In place of calculations or measurements, all entries below give a machine-learned model's estimate of what the named method would yield. Some random noise has been added.

This section concerns an interface between Mg and Si(100) containing interstitial S (remark: an idealized interface), whose interface segregation energy (lowest-energy interface site minus semiconductor bulk site) in ML-r2SCAN meta-GGA is -3.37 eV.
Modelling the H_i defect at the boundary between Si(100) and a film of Ca (remark: an idealized interface) with ML-r2SCAN meta-GGA, one finds that the segregation energy per dopant atom is about -1.48 eV.
For reference, the ML-r2SCAN meta-GGA segregation energy (final minus initial energy as the dopant leaves the semiconductor interior for the best interface site) for substitutional Bi at the Ge(111) face beneath a layer of TaGe2 (CrSi2 type) (remark: an idealized interface) is -1.65 eV.
For the As_Si substitutional defect at the interface of Si(100) with an overlayer of SnO2 (remark: an idealized interface; a learned potential made the glass), ML-r2SCAN meta-GGA gives the segregation energy (best interface site versus semiconductor bulk, negative values favour pile-up) as -1.0 eV.
The ML-r2SCAN meta-GGA data give the interfacial segregation energy (energy at the preferred interface site, taking the semiconductor interior as zero) for O at an interstitial site at the Gd3Si5 (AlB2 type with ordered vacancies)/Ge(100) interface (remark: an idealized interface) as -3.2 eV.
